formula	functional	density [g/cm³]
amorphous Sb0.44Se0.4Ge0.16	an ML model of a learned potential	5.3